A fitted model's guesses for materials that may not exist (not first-principles results)

When monoclinic RbTl2LaTe3 (rubidium thallium lanthanum telluride) in P2_1/m is calculated with ML-DD-RSH-CAM with spin-orbit coupling, the predicted energy band gap is 1.7 eV.
We ran ML-HSE06 on Ba2NiAs in R-3m and found that its predicted energy band gap is 0.0 eV.
When tetragonal Sn2PuO6 (tin plutonium oxide) in I4/mmm is calculated with ML-HSE06, the predicted energy band gap is 2.6 eV.
When triclinic LiAuF4 (lithium gold fluoride) in P1 is calculated with ML-HSE06, the predicted energy band gap is 4.2 eV.
When LaCuBeSi2S7 in P31 is calculated with ML-HSE06, the predicted energy band gap is 2.7 eV.
When Ca5La5Ga4Sb4 in Ama2 is calculated with ML-HSE06, the predicted energy band gap is 0.0 eV.
When cubic O4PdSi4 in F-43m is calculated with ML-HSE06, the predicted energy band gap is 3.0 eV.
When trigonal Al2In2S5Se in P3_1 is calculated with ML-HSE06, the predicted energy band gap is 2.8 eV.